Estimates, from a fitted model

For each compound: ML-estimated a-axis length [ångströms]; ML-estimated highest zone-center phonon frequency [cm^-1]
Ca2HoTaO6 (Fm-3m): 7.37 820
hexagonal CoIC₃H₇O₆ (P6₃): 10.07 3400
hexagonal LaB₀.₂₅P₀.₇₅Pt₄ (P6/mmm): 5.361 440
hexagonal V₃Ag₂Se₆S (P6̄2m): 6.34 360
hexagonal Sr₆Sm₂Ti₄O₁₇ (P6₃/mmc): 5.251 790
tetragonal FeGe₂CdP₄ (I4̄): 5.723 400
tetragonal K₂In₃ (I4/mmm): 7.68 170
cubic ZnCo₄NiO₈ (Fd3̄m): 8.86 680
CaBa2N2 (P-3m1): 4.223 470
tetragonal Ga₂Pb₂O₅ (P4₁2₁2): 7.99 770
rhombohedral BaV₂Zn₂S₈ (R3̄): 9.25 480
tetragonal KBa₂Ta₃O₁₀ (P4/mmm): 4.050 880
hexagonal Ta₀.₀₇Ti₀.₉₃ (P6/mmm): 6.38 280
tetragonal LiPb₃Pd (I4mm): 5.970 220
B2Pb2O5 (P41212): 9.25 1400
tetragonal NiPt₅Sb (P4/mmm): 3.935 210